Estimated by a model fitted to DFT

Within ML-HSE06, a tellurium atom occupying an oxygen site next to an Y_Hf substitution in monoclinic HfO2 is found to have a binding energy (attraction positive) for Te_O(+2) + Y_Hf(-1) → Te_O–Y_Hf(+1) of 0.89 eV.